Machine-learning estimates, not calculations

formula, symmetry, system, theory, remark, result
monoclinic HfO2, P21/c, Mg on Hf's site next to interstitial Mn, estimated hybrid DFT (HSE06), shallow levels aren't counted, (−2/−1) level's depth below the conduction band minimum 1.56 eV
monoclinic ZrO₂, -, Sn replacing Zr paired with an O-site vacancy, estimated hybrid DFT (HSE06), shallow levels aren't counted, (−2/0) level's depth below the conduction band minimum 0.6 eV
theta-Al₂O₃, -, Nb replacing Al paired with interstitial F, ML-estimated hybrid DFT (HSE06), shallow levels aren't counted, (+1/+2) level's depth below the conduction band minimum 6.46 eV
alpha-quartz SiO₂, -, Na replacing Si paired with interstitial Na, ML-predicted hybrid DFT (HSE06), shallow levels aren't counted, (−2/−1) level's depth below the conduction band minimum 4 eV
zinc-blende SiGe, -, "Sn replacing Si paired with interstitial Fe, an ordered alloy", surrogate hybrid DFT (HSE06), shallow levels aren't counted, (0/+1) level's depth below the conduction band minimum 0.58 eV
zinc-blende GaAs, -, Se replacing As paired with interstitial Mn, estimated hybrid DFT (HSE06), shallow levels aren't counted, (+1/+2) level's depth below the conduction band minimum 0.84 eV
h-BN, P63/mmc, C on N's site next to Mg on B's site, estimated hybrid DFT (HSE06), shallow levels aren't counted, (−1/0) level's depth below the conduction band minimum 2.65 eV
rhombohedral AlLaO₃, "R3̄c, No. 167", Ag replacing La paired with interstitial Mn, ML-hybrid DFT (HSE06), shallow levels aren't counted, (+2/+3) level's depth below the conduction band minimum 4.81 eV
cubic Sc₂O₃, "Ia3̄, No. 206", Cu replacing Sc paired with Mg replacing Sc, ML-hybrid DFT (HSE06), shallow levels aren't counted, (−2/−1) level's depth below the conduction band minimum 3.77 eV
wurtzite BeO, "P6₃mc, No. 186", Ti replacing Be paired with interstitial H, ML-hybrid DFT (HSE06), shallow levels aren't counted, (−3/−1) level's depth below the conduction band minimum 0.4 eV
antiferrodistortive TiSrO₃, -, Cl replacing O paired with Ga replacing Sr, ML-estimated hybrid DFT (HSE06), shallow levels aren't counted, (0/+2) level's depth below the conduction band minimum 0.22 eV
2H-WSe₂, "P6₃/mmc, No. 194", Al replacing W paired with Al replacing W, ML-estimated hybrid DFT (HSE06), shallow levels aren't counted, (−1/0) level's depth below the conduction band minimum 1.04 eV
wurtzite GaN, P63mc, C on N's site next to interstitial N, surrogate hybrid DFT (HSE06), shallow levels aren't counted, (0/+2) level's depth below the conduction band minimum 1.82 eV
bixbyite In₂O₃, "Ia3̄, No. 206", S replacing O paired with interstitial Cu, estimated hybrid DFT (HSE06), shallow levels aren't counted, (+4/+6) level's depth below the conduction band minimum 2.41 eV
anatase (TiO₂), -, Se replacing O paired with Y replacing Ti, estimated hybrid DFT (HSE06), shallow levels aren't counted, (−1/+1) level's depth below the conduction band minimum 1.62 eV
cubic Y₂O₃, -, Ti replacing Y paired with the O self-interstitial, estimated hybrid DFT (HSE06), shallow levels aren't counted, (−3/−2) level's depth below the conduction band minimum 0.05 eV
tungstenite (WS₂), "P6₃/mmc, No. 194", interstitial Fe paired with interstitial H, ML-predicted hybrid DFT (HSE06), shallow levels aren't counted, (0/+1) level's depth below the conduction band minimum 0.45 eV
tetragonal ZrSiO₄, "I4₁/amd, No. 141", C replacing Zr paired with Te replacing O, surrogate hybrid DFT (HSE06), shallow levels aren't counted, (−4/−3) level's depth below the conduction band minimum 0.52 eV
wurtzite AlN, -, B replacing Al paired with Mn replacing Al, ML-estimated hybrid DFT (HSE06), shallow levels aren't counted, (0/+1) level's depth below the conduction band minimum 4.21 eV
zinc-blende InP, F-43m, O on P's site next to interstitial Li, ML-predicted hybrid DFT (HSE06), shallow levels aren't counted, (0/+1) level's depth below the conduction band minimum 0.38 eV
CuAu-type GaInAs₂, -, "Mo replacing In paired with W replacing Ga, an ordered alloy", estimated hybrid DFT (HSE06), shallow levels aren't counted, (+1/+2) level's depth below the conduction band minimum 0.32 eV
β-Ga2O3, C2/m, Ge on Ga's site next to Re on Ga's site, surrogate hybrid DFT (HSE06), shallow levels aren't counted, (+2/+3) level's depth below the conduction band minimum 1.98 eV
diamond cubic Si, -, substitutional Pd dopant paired with interstitial Fe, surrogate hybrid DFT (HSE06), shallow levels aren't counted, (−1/0) level's depth below the conduction band minimum 0.19 eV
β-Si3N4, P63/m, La on Si's site next to Ti on Si's site, ML-estimated hybrid DFT (HSE06), shallow levels aren't counted, (−1/0) level's depth below the conduction band minimum 4.48 eV
4H-SiC, -, Ga replacing Si paired with interstitial Cr, ML-predicted hybrid DFT (HSE06), shallow levels aren't counted, (0/+1) level's depth below the conduction band minimum 1.54 eV
cubic ZnS, -, Si replacing S paired with interstitial Co, estimated hybrid DFT (HSE06), shallow levels aren't counted, (−1/0) level's depth below the conduction band minimum 1.49 eV
cubic MgO, "Fm3̄m, No. 225", O-site vacancy paired with interstitial Cr, ML-predicted hybrid DFT (HSE06), shallow levels aren't counted, (0/+1) level's depth below the conduction band minimum 1.51 eV
romarchite (SnO), -, In replacing Sn paired with In replacing Sn, ML-predicted hybrid DFT (HSE06), shallow levels aren't counted, (−2/−1) level's depth below the conduction band minimum 0.34 eV
diamond-cubic Ge, "Fd3̄m, No. 227", substitutional As dopant paired with a substitutional Cl dopant, ML-hybrid DFT (HSE06), shallow levels aren't counted, (0/+1) level's depth below the conduction band minimum 0.29 eV